Within ML-r2SCAN with HSE06 band edges, the point defect S_O in NaPO3 [P-1, no. 2] (optimal growth conditions for forming the defect) (remark: further charges may be stable) is found to have a formation energy with the Fermi level at midgap of 0.67 eV.
amorphous Y0.9Ge0.1O1.55 on GaN was studied in ML-r2SCAN with hybrid band edges (remark: a learned potential made the glass; this method failed a lab check), where its ΔEc (barrier for electrons) equals 1.42 eV.
Within ML-DFT (r2SCAN), a (010)-oriented surface of AgIr [Cmcm, no. 63] is found to have a WF of 4.24 eV.
The point defect H_i in CuMgVO4 [Cmcm, no. 63] was studied in ML-r2SCAN with HSE06 band edges (remark: further charges may be stable), where its trap level Et − Ev (+1/0) equals 1.23 eV.
Within ML-r2SCAN+rVV10 with HSE06 band edges, tetragonal AlInP2(100) [zincblende (110)]/cubic BaSnO3(100), lattice match 2 is found to have a valence band offset of AlInP2 with respect to BaSnO3 of 2.23 eV.
Within ML-r2SCAN+rVV10, the orthorhombic Ag2SeO4(011)/tetragonal AlGaAs2(001) [zincblende (100)] interface (remark: this method failed a lab check) is found to have a separation work of 1.24 J/m^2.
NaPaN2 [R-3m, no. 166] was studied in ML-DFT (r2SCAN), where its estimated band gap equals 2.38 eV.
Within ML-r2SCAN+rVV10, the Cu(111)–single-layer MoSi2N4 interface is found to have an unrelaxed work of separation W_sep of 0.44 J/m^2.
BeTe(001) covered by CaAu5 was studied in ML-DFT (r2SCAN), where its interface energy equals -0.14 J/m^2.
Ca21MgSiAg7Pt16 [Cmmm, no. 65] was studied in ML-DFT-PBEsol, where its ρ(300 K) equals 16.7 micro-ohm cm.
melt-quenched amorphous Y46Se27S27 (at.%) was studied in ML-DFT (r2SCAN) (remark: a learned potential made the glass), where its static relative permittivity equals 17.4.
The (Ti_Hf + Hf_Ti) defect complex in Ac5Hf2Ti5N12 [Imma, no. 74] (charge: 0) was studied in ML-DFT (r2SCAN), where its close anti-site pair energy equals -0.17 eV.